Estimates, from a fitted model

For each compound: ML-estimated second-order elastic constant C11 [GPa]; ML-estimated highest phonon frequency [THz]; ML-estimated modulus of rigidity [GPa]; ML-estimated compression modulus [GPa]
DyPd10Si2 = 230 9.5 60 174
Mo₃As₇ = 260 9.5 90 153
Mn₁.₅Fe₁.₅Sn (P6₃/mmc) = 140 7.8 47.4 85
cerium monocarbide = 150 20 40.4 88
CaPb2O5 = 160 19 47.4 115
Ba₃Rh₂F₁₂ = 77 18 22.9 49.4
Y₄Ge₃ = 150 7.0 43.1 76
HoNi₂B₂Te = 230 19 61 129